Estimates, from a fitted model

CsPbNS is associated with an ML-estimated maximum zone-centre phonon frequency of 710 cm⁻¹.
InScTe₃ has a room-temperature ML-estimated highest phonon frequency of 259 cm⁻¹.
Reminder to self: ML-estimated highest optical phonon frequency of Sr₂PdH₄ = 1189 cm⁻¹.
As discussed, the ML-estimated highest phonon frequency of Ba2ScFeO5 is 700 cm⁻¹.
We take the ML-estimated highest phonon frequency of CdCS₃ (R3̄c) to be 1090 cm⁻¹.